Al0.5Ga0.5As0.4375Sb0.5625/GaSb on InAs(001)
functional: ML-HSE06 + spin-orbit coupling
remark: this method failed a lab check
barrier height for electrons going from Al₀.₅Ga₀.₅As₀.₄₃₇₅Sb₀.₅₆₂₅ to GaSb: -0.07 eV

Si₀.₉₀₆₂₅Ge₀.₀₉₃₇₅–Si₀.₄₃₇₅Ge₀.₅₃₁₂₅Sn₀.₀₃₁₂₅ heterointerface on a (001) Si₀.₇₅Ge₀.₂₅ substrate
functional: ML-HSE06 + spin-orbit coupling
remark: this method failed a lab check
barrier height for electrons going from Si₀.₉₀₆₂₅Ge₀.₀₉₃₇₅ to Si₀.₄₃₇₅Ge₀.₅₃₁₂₅Sn₀.₀₃₁₂₅: 0.26 eV